non-crystalline Hf0.59Al0.22Mg0.19O1.7 by ML-r2SCAN+rVV10 (remark: a learned potential made the glass) -> Young's modulus 149 GPa
MgMoO4·H2O (space group P-1), In at the Mg position by ML-HSE06 (remark: further charges may be stable) -> (0/-1) defect level above the top of the valence band 5.24 eV
InY5S6 (space group C2/m) by ML-r²SCAN -> plasma frequency ω_p 2.69 eV
non-crystalline Si0.55Se0.45 by ML-r2SCAN+D3 (remark: a learned potential made the glass) -> estimated band gap E_g excluding band-tail states 1.85 eV
Ga0.75In0.25P/GaP0.5625As0.4375 heterojunction, strained to AlP (001) by ML-HSE06+SOC (remark: this method failed a lab check) -> conduction band discontinuity ΔE_c (positive if higher in GaAs0.4375P0.5625) 0.07 eV
orthorhombic ScAlN2(010) [wurtzite (10-10)]/cubic NaBr(100) heterojunction by ML-r2SCAN+rVV10 with HSE06 band edges -> valence band discontinuity ΔE_v (positive if higher in ScAlN2) 2.33 eV
MnTaNO6 (space group P42nm) by ML-r2SCAN+U -> hole eff. mass 3.08 m₀
Si(110) with a NbCr2 overlayer, with interfacial Pt by ML-r2SCAN with HSE06 band edges (remark: this method failed a lab check) -> Schottky barrier height for electrons 0.59 eV
CaAg6Sn2 intermetallic (space group P4/mmm) by ML-r²SCAN -> E_form -0.14 eV/atom
grossite CaAl4O7 by ML-r²SCAN -> bulk modulus B_0 127 GPa
non-crystalline As0.39Se0.31S0.22Ga0.08 by ML-r2SCAN+D3 (remark: a learned potential made the glass) -> estimated band gap E_g excluding band-tail states 1.64 eV
AlGaN2(0001) with a Ni2Si overlayer by ML-r2SCAN with HSE06 band edges (remark: this method failed a lab check) -> Schottky barrier height for electrons 1.95 eV